Estimates, from a fitted model

Columns: ML-estimated band gap [eV]; ML-estimated volume per atom [Å³ per atom]; ML-estimated shear modulus [GPa]
GaAlMnSe<sub>2</sub>S<sub>2</sub> is 3.22, 23.4, 22.2
H<sub>2</sub>SeN<sub>2</sub> is 3.09, 12.99, 5.9
Ga<sub>5</sub>RbS<sub>6</sub> is 2.85, 23.9, 18.0
LiTiAg3Te4 is 1.36, 28.3, 10.0
InP<sub>0.9</sub>Sb<sub>0.1</sub> is 1.12, 26.2, 32.0
Ag2Pb2Se8Sr3 is 1.09, 26.9, 20.1
Ba<sub>2</sub>NCl is 2.01, 27.5, 20.4
Sr<sub>0.31</sub>Ca<sub>0.69</sub>RuO<sub>3</sub> is 0.35, 11.59, 68